Estimates for ideal, clean interfaces

ML-predicted r2SCAN+rVV10 gives Fm-3m Ag(111) on P63mc CdS(0001)B (remark: this method failed a lab check: work of separation) a work of separation per unit area of 1.09 J/m². ML-predicted r2SCAN+rVV10 gives the La-terminated La₂SiO₅(010)/Co(0001) interface (remark: this method failed a lab check: a work of adhesion's change between two substrates) an interface separation energy of 1.16 J/m². ML-predicted r2SCAN+rVV10 predicts that Ti₂O(101̄0)/Sn(101) has a work of separation per unit area of 3.23 J/m². ML-predicted r2SCAN+rVV10 gives Bi₄Se₃(0001)/Ta₃N₅(001) (remark: this method failed a lab check: work of separation) a work of separation per unit area of 0.68 J/m². ML-predicted r2SCAN+rVV10 predicts that TaN(101̄1) [P6̄2m]/AgAlSe₂(110) (remark: this method failed a lab check: work of separation) has a work of separation per unit area of 1.65 J/m². ML-predicted r2SCAN+rVV10 gives TiB(001)/AcH₂(110) a work of separation per unit area of 1.72 J/m². ML-predicted r2SCAN+rVV10 gives Al(110)/MoB(001) a work of separation per unit area of 2.89 J/m². ML-predicted r2SCAN+rVV10 gives Cd(0001)/VTc(111) a work of separation per unit area of 2.61 J/m².